# Output of a DFT surrogate for known or invented materials (not simulated directly)

When the (100) surface of MnAl3Co3Si (Immm) is calculated with ML-RPBE, the adsorption energy of atomic oxygen at the GGA-RPBE level is -0.78 eV.

When the (0001) surface of Zr2Nb2N3 (R-3m) is calculated with an ML model of the study of adsorption in HSE06 (starting from r2SCAN+rVV10's structures), the E_ads(Cl) from HSE06 is -2.40 eV.

When the (010) surface plane of Li9Ca2Cd4Ru3O18 (P-1) is calculated with ML-RPBE, the adsorption energy of CO calculated with the RPBE functional is -0.74 eV.

We ran an ML model of the study of adsorption in HSE06 (starting from r2SCAN+rVV10's structures) on the (101) surface plane of Ga4Sb3P (I-42m) and found that its E_ads(S) from HSE06 is -0.42 eV.